Surrogate-model predictions

Within ML-predicted DFT (r2SCAN), carbon hopping between interstitial positions in zinc monoselenide in F-43m (zinc-blende, 2- charge state) is found to have a migration barrier of 1 eV. Fe migration by the vacancy mechanism in HfO2 in Pca21 (polar orthorhombic, on Hf's site, paired with a vacancy of Hf, charge -5) was studied in ML-estimated DFT (r2SCAN), where its migration barrier equals 2.4 eV. Si migration by the vacancy mechanism in ZnTe in F-43m (zinc-blende, on Zn's site, paired with a vacancy of Zn, charge -2) was studied in ML-predicted hybrid DFT (HSE06), where its migration barrier equals 1.62 eV. Cobalt hopping between interstitial positions in SiGe in F-43m (ordered zinc-blende, 1+ charge state) was studied in ML-predicted hybrid DFT (HSE06), where its migration barrier equals 0.67 eV. Sulfur hopping between interstitial positions in gallium monophosphide in F-43m (zinc-blende, 2- charge state) was studied in ML-predicted DFT (r2SCAN), where its migration barrier equals 1.15 eV. Br migration by the interstitial mechanism in LiTaO3 in R3c (rhombohedral, charge +1) was studied in ML-predicted DFT (r2SCAN), where its migration barrier equals 1 eV. Arsenic hopping between interstitial positions in germanium(IV) oxide in P4₂/mnm (rutile, 3+ charge state) was studied in ML-predicted DFT (r2SCAN), where its migration barrier equals 1.78 eV. Within ML-hybrid DFT (HSE06), magnesium hopping between interstitial positions in elemental silicon in Fd-3m (diamond-cubic, neutral charge state) is found to have a migration barrier of 1.25 eV. Within estimated DFT (r2SCAN), migration of the H_Si–V_Si pair in nickel monosilicide in Pnma (orthorhombic) is found to have a migration barrier of 1.04 eV. Migration of the Ba_Si–V_Si pair in carborundum in F-43m (3C, 4- charge state) was studied in ML-hybrid DFT (HSE06), where its migration barrier equals 4.25 eV. Cd migration by the vacancy mechanism in C in Fd-3m (diamond-cubic, on C's site, paired with a vacancy of C, charge -4) was studied in ML-DFT (r2SCAN), where its migration barrier equals 8.06 eV. H migration by the interstitial mechanism in SrTiO3 in I4/mcm (tetragonal, charge -1) was studied in ML-hybrid DFT (HSE06), where its migration barrier equals 0.88 eV. Within ML-predicted DFT (r2SCAN), Sn migration by the interstitial mechanism in Cu2O in Pn-3m (cuprite, charge +4) is found to have a migration barrier of 1.01 eV. Within estimated hybrid DFT (HSE06), hafnium hopping between interstitial positions in gallium monoarsenide in F-43m (zinc-blende, 2+ charge state) is found to have a migration barrier of 1.76 eV. Within ML-predicted hybrid DFT (HSE06), migration of the N_As–V_As pair in aluminium arsenide in F-43m (zinc-blende, 3- charge state) is found to have a migration barrier of 2.75 eV. Sulfur hopping between interstitial positions in zirconium(IV) oxide in P4₂/nmc (tetragonal, neutral charge state) was studied in ML-predicted hybrid DFT (HSE06), where its migration barrier equals 1.12 eV. Within surrogate hybrid DFT (HSE06), W migration by the interstitial mechanism in YOF in R-3m (rhombohedral, charge +2) is found to have a migration barrier of 1.97 eV. Within ML-predicted DFT (r2SCAN), Ta migration by the vacancy mechanism in ZnS in F-43m (zinc-blende, on Zn's site, paired with a vacancy of Zn, charge -1) is found to have a migration barrier of 1.63 eV. Within ML-predicted DFT (r2SCAN), migration of the C_Si–V_Si pair in titanium disilicide in Fddd (C54) is found to have a migration barrier of 0.99 eV. Sb migration by the interstitial mechanism in TiO2 in P42/mnm (rutile, charge +1) was studied in ML-predicted hybrid DFT (HSE06), where its migration barrier equals 1.1 eV.